Approximate values: calculated results with some random noise added.

If approximate r²SCAN is used for the complex formed by substitutional F on the N site and substitutional In on the Ga site in wurtzite gallium nitride, the resulting metastable transition level above valence band (+1/0) is 1.37 eV.
Based on approximate HSE, the migration barrier (in all three dimensions) for O migration by the interstitial mechanism in AlN (P63mc, wurtzite, charge 0) is estimated at 2.3 eV.
We report the approximate HSE binding energy (positive if they attract) (between neutral defects) for the complex formed by substitutional Mg on the In site and substitutional S on the P site in zinc-blende indium phosphide (F-43m) as about 1.60 eV.
Approximate r2SCAN (VASP, relaxed) puts the segregation energy from the bulk for sample 6 of the contact of amorphous Ti0.50(Si,Ge)0.50 on Si0.5Ge0.5 with Ge replaced by P at plane 4, site 3 (1 Ge and 3 Si neighbours) at -0.65 eV.
Evaluating the transition level above valence band (+1/0) for the complex formed by substitutional Li on the Ga site and substitutional Ti on the Ga site in beta-gallium oxide with approximate HSE gives 0.82 eV.
When P63/mmc Mg(10-10) on Pnma TcP3(100) (remark: this method failed a lab check: work of separation) is treated with approximate r2SCAN+rVV10, the work of separation is 1.8 J/m².
If approximate HSE is used for the complex formed by a substitutional Be dopant and a substitutional O dopant in diamond (carbon), the resulting binding energy (positive if they attract) (Be_C(-1) + O_C(0) → Be_C–O_C(-1)) is about 5.37 eV.
For the SrSnO3/LaSc0.75Lu0.25O3 heterojunction, pseudomorphic on SrSnO3(001), we find the approximate dielectric-dependent hybrid+SOC hole barrier from the first layer into the second to be about -1.07 eV.
The short answer is that the approximate HSE binding energy (positive if they attract) (between neutral defects) for the complex formed by a substitutional Si dopant and a C self-interstitial in diamond (carbon) is 1.33 eV.
